Machine-learning estimates, not calculations

Crystal & Symmetry & System & Method & Remark & Result \\
\hline
diamond-cubic Si & Fd$\bar{3}$m & interstitial vanadium diffusion, q=-1 & ML-predicted DFT-HSE06 & - & migration barrier 1.44 eV \\
hafnium zirconium oxide HfZrO$_4$ & Pc & Na$_{\mathrm{i}}$-N$_{\mathrm{O}}$ complex, long-range-ordered alloy & ML-estimated DFT-HSE06 & - & E$_b$ for Fermi level at the host's own trapped hole's level (energy cost of separating the pair) -0.6 eV \\
α-Al$_2$O$_3$ & R$\bar{3}$c & Sn$_{\mathrm{Al}}$-La$_{\mathrm{Al}}$ complex & estimated DFT-HSE06 & - & E$_b$ for La$_{\mathrm{Al}}^{••}$ + Sn$_{\mathrm{Al}}^{•}$ → (La$_{\mathrm{Al}}$-Sn$_{\mathrm{Al}}$)$^{•••}$ (energy cost of separating the pair) -0.4 eV \\
monoclinic HfO$_2$ & P2$_1$/c & Vac$_{\mathrm{O}}$-P$_{\mathrm{Hf}}$ complex & ML-DFT-HSE06 & shallow levels aren't counted & ε(2−/3−) − E$_v$ 5.04 eV \\
wurtzite GaN & - & Be$_{\mathrm{i}}$-S$_{\mathrm{N}}$ complex & ML-DFT-HSE06 & - & E$_b$ for neutral pair from neutral constituents (energy cost of separating the pair) -0.38 eV \\
2H-MoS$_2$ & P6$_3$/mmc & Y$_{\mathrm{Mo}}$-Ta$_{\mathrm{Mo}}$ complex & ML-estimated DFT-HSE06 & - & E$_b$ for neutral pair from neutral constituents (energy cost of separating the pair) -0.06 eV \\
monoclinic Ga$_2$O$_3$ & - & Se$_{\mathrm{O}}$-Ga$_{\mathrm{O}}$ complex & ML-estimated DFT-HSE06 & - & E$_b$ for Ga$_{\mathrm{O}}$′ + Se$_{\mathrm{O}}^{×}$ → (Ga$_{\mathrm{O}}$-Se$_{\mathrm{O}}$)′ (energy cost of separating the pair) 0.66 eV \\
fluorite CaF$_2$ & - & F$_{\mathrm{i}}$-Cd$_{\mathrm{Ca}}$ complex & ML-estimated DFT-HSE06 & shallow levels aren't counted & ε(−/3−) − E$_v$ 8.84 eV \\